# Approximate values from a learned model for materials that may not exist (not simulated directly)

monolayer PtS2 on Cr(110) | ML-r²SCAN+rVV10 | W_ad (unrelaxed): 2.63 J/m²
monoclinic Mg2Ca2Sb2O (space group C2/c, No. 15) | ML-r²SCAN and r²SCAN+rVV10 | electronic dielectric constant: 8.2
AlGaN2(000-1) covered by Pt2Ga3 | ML-r2SCAN | interface energy: 1.79 J/m²
Ag2GeO3 (space group P212121), (210) surface | ML-r2SCAN | surface formation energy: 0.69 J/m²
Pt2SeS (space group P-4m2), temperature: 300 | ML-r2SCAN | κ_L (avg., isotopically pure, 300 K, r2SCAN-BTE): 54 W m-1 K-1
ZnO(000-1) covered by Ni3Si | ML-r²SCAN with HSE06 band edges (remark: this method failed a lab check) | n-type Schottky barrier height: -0.21 eV
hexagonal Sc4GeC2S (space group P-6m2, No. 187) | ML-r2SCAN | estimated E_gap: 0.00 eV
tetragonal KNa3Sn8Sb12 (space group I-4, No. 82) | ML-r2SCAN | bulk modulus: 24.6 GPa
monoclinic MgMo2O4 (space group Cm, No. 8) | ML-r²SCAN+U | bulk modulus: 152 GPa
TiFePd14 (space group P4/mmm), neutral Fe vacancy, Fe-rich | ML-r2SCAN | formation energy: 1.86 eV
junction between InP and Zn0.375Hg0.625Se, (001) orientation, at the in-plane lattice constant of InP | ML-HSE06 with spin–orbit coupling (remark: this method failed a lab check) | VBO (InP − Hg0.625Zn0.375Se): -0.12 eV
junction between Pb0.5Ba0.5SnO3 and La0.5Bi0.5In0.5Y0.5O3, (001) orientation, at the in-plane lattice constant of SrZr0.5Sn0.5O3 | an ML model of a dielectric-dependent hybrid with spin–orbit coupling (remark: this method failed a lab check) | CBO (La0.5Bi0.5In0.5Y0.5O3 − Ba0.5Pb0.5SnO3): 1.94 eV
tetragonal Mn3Rh2Ag2(107) surface (space group I4/mmm, No. 139) | ML-r2SCAN | E_vac − E_F: 4.38 eV
Zr2PdPtSn2 (space group Pm) | ML-r2SCAN | effective mass (holes): 0.93 m_0
tetragonal In9CuAs3Rh11 (space group P42/mmc, No. 131) | ML-r²SCAN+rVV10 | estimated E_gap: 0.00 eV
orthorhombic PtSnSe (space group Pca21, No. 29), F_Se | ML-r²SCAN with HSE06 band edges (remark: further charges may be stable) | trap level E_t − E_v (+/0): 0.61 eV
a-Zn0.73Ga0.14Ti0.13O1.2 | ML-r2SCAN (remark: a learned potential made the glass) | low-frequency dielectric constant: 14.3
tetragonal ordered Hg0.25Cd0.75Se (space group I-42m, No. 121), Se_Cd | ML-r²SCAN+rVV10 with HSE06 band edges (remark: further charges may be stable) | trap level E_t − E_v (+/0): 0.42 eV
trigonal Nb3VIn4O16(10-12) surface (space group P3121, No. 152) | ML-r2SCAN | adsorption energy of H2O calculated with the r²SCAN functional: -1.13 eV
a-S0.54Ge0.39Al0.07 | ML-r²SCAN+D3 (remark: a learned potential made the glass) | estimated band gap E_g excluding band-tail states: 1.92 eV
monoclinic KBa(NH2)3 (space group P21/c, No. 14) | ML-r2SCAN | electron effective mass: 0.48 m_0
orthorhombic FrFe(SO4)2 (space group Pmn21, No. 31) | ML-r²SCAN+U (remark: without LO-TO splitting) | maximum zone-center phonon frequency (no LO-TO splitting): 1295 cm^-1
Na4Sc3InS8 (space group R-3m), (10-14) surface, from the bulk band edges | ML-HSE06 | VBM depth below vacuum: 5.79 eV
I-42m Cu2ZnSiTe4(001) on Fm-3m ThO2(110) | ML-r²SCAN+rVV10 with HSE06 band edges | VBO (Cu2ZnSiTe4 − ThO2): 2.69 eV
orthorhombic GeS3 (space group Pnma, No. 62) | ML-HSE06 | estimated E_gap: 2.46 eV
cubic LiY3F10 (space group Fm-3m, No. 225) | ML-HSE06 | estimated E_gap: 9.53 eV
AlGaAs2(001) covered by NiAs2 | ML-r²SCAN with HSE06 band edges (remark: this method failed a lab check) | n-type Schottky barrier height: 1.11 eV
triclinic NOGa2 (space group P-1, No. 2) | ML-r²SCAN+U+rVV10 | bulk modulus: 110 GPa
triclinic NbAlTlPo6Au3 (space group P-1, No. 2) | ML-r²SCAN+rVV10 | bulk modulus: 28.7 GPa
PtCoO2 on BAs(001) | ML-r²SCAN with HSE06 band edges (remark: this method failed a lab check) | n-type Schottky barrier height: 1.31 eV
Ba2Al6Zn5Cr3Co3 (space group Amm2) | ML-r2SCAN | E_form: -0.16 eV per atom
a-Zr0.64Nb0.27W0.09O2.23 | ML-r²SCAN with HSE06's shift (remark: a learned potential made the glass; this method failed a lab check) | estimated E_g (Tauc): 4.23 eV